Properties predicted by machine learning for possibly hypothetical materials (not first-principles results):

Formula	Space group	Case	Method	Remark	Result
Pd-Ga-Al compound PdGa4Al	I4/mcm, tetragonal	(112) face	ML-r2SCAN	-	electron work function 4.3 eV
ZrGa9RuRh	I4/mmm	-	ML-r2SCAN	-	bulk modulus K 118 GPa
NaGeSbO5	C2/c	Ge on Sb's site, in the growth that favours it most	ML-r2SCAN with HSE06 band edges	further charges may be stable	ΔHf (EF = E_VBM + Eg/2) 1.7 eV
NbRh3 (100)/hafnium triselenide (001)	-	-	ML-r2SCAN+rVV10	this method failed a lab check	work per unit area to separate the interface into two free surfaces 2.3 J m⁻²
Ag2BaSiS4	I-42m, tetragonal	-	ML-r2SCAN+rVV10	-	r2SCAN-BTE orientationally averaged lattice thermal conductivity at 300 K in the isotopically pure limit 1.1 W/m·K
Ca-Y-Mg-Al compound CaYMgAl	P4mm, tetragonal	-	ML-r2SCAN	-	E_f -0.2 eV/atom
lead palladium titanium oxide (Pb5Pd3Ti2O15)	Pm, monoclinic	-	ML-r2SCAN	-	hole effective mass mp* 1.7 mₑ
magnesium iridium phosphide (Mg2Ir6P5)	I4/mmm, tetragonal	-	ML-r2SCAN	-	E_f -0.6 eV/atom
FrPH	P1	-	ML-HSE06	-	estimated bandgap 2.3 eV
amorphous hafnium oxynitride (N/(N+O) = 0.56)	-	-	ML-r2SCAN	a learned potential made the glass	ε(0) 26
Nb4Zn2Pd10Pt10Au5	P4mm	-	ML-r2SCAN	-	estimated bandgap 0.0 eV
Sr5Sn10Se9S6	Ibam	-	ML-r2SCAN+rVV10	-	bulk modulus K 45 GPa